Approximate values from a learned model:

When triclinic In<sub>2</sub>HfF<sub>5</sub>Cl (P-1) is calculated with ML-HSE, the predicted lowest direct bandgap including spin-orbit interaction is 3.37 eV.